Approximate values from a learned model for materials that may not exist (not calculations).

Task: estimate the ML-r2SCAN+rVV10 result for Cmcm ZrTe5(010) on I41/amd Mg2NF(001) (remark: this method failed a lab check).
Answer: work of separation (WoS) 0.35 J/m^2

Q: What does ML-r2SCAN+rVV10 give for melt-quenched amorphous HfSiON (18.8 at.% Hf, 16.7 at.% Si, 51.6 at.% O and 12.9 at.% N) (remark: a learned potential made the glass)?
A: The mass density is 6.35 g/cc.

Task: estimate the ML-r2SCAN meta-GGA result for the Ta-Nb-Sn compound TaNb₆Sn [Pm-3].
Answer: ρ(300 K) 72 uOhm cm

Q: What does ML-r2SCAN meta-GGA give for amorphous Ba50Si50 oxynitride with 32% N (remark: a learned potential made the glass)?
A: The static relative permittivity is 12.8.

Task: estimate the ML-r2SCAN meta-GGA result for SrAu3Si2 [Cmcm].
Answer: ρ(300 K) 50 uOhm cm

Task: estimate the ML-r2SCAN meta-GGA result for Y solute in Ni at 500 K.
Answer: grain boundary segregation free energy -1.70 eV

Q: What does an ML model of the study of adsorption in HSE06+D4 (starting from r2SCAN+rVV10's structures) give for the (11-20) surface plane of calcium nickel tin nitride Ca₃NiSn₄N₈ [R3m]?
A: The adsorption energy ΔE_S calculated with HSE06+D4 is -1.59 eV.

Task: estimate the ML-r2SCAN meta-GGA result for the Ti₃VGeSi₄ (118) surface [I4₁/amd].
Answer: surface energy γ 1.97 J/m^2

Q: What does ML-HSE06 with spin–orbit coupling give for the CdS–AlSb heterointerface on a (110) InP substrate (remark: this method failed a lab check)?
A: The valence band offset Ev(CdS) − Ev(AlSb) is -1.98 eV.

Q: What does ML-r2SCAN+rVV10, quasi-harmonic to first order give for KLi₂AsS₄ [I-42m]?
A: The mean linear thermal expansion coefficient at room temperature from r2SCAN is 25.0 ppm/K.

Q: What does ML-r2SCAN meta-GGA give for Ru3Fe on amorphous HfO2 (remark: a learned potential made the glass; this method failed a lab check)?
A: The metal gate effective work function is 4.37 eV.

Q: What does ML-r2SCAN+rVV10 give for P63/mmc Mg(0001) on P63/mmc Ti2AlC(0001), fit 2 (remark: this method failed a lab check)?
A: The work of separation (WoS) is 2.73 J/m^2.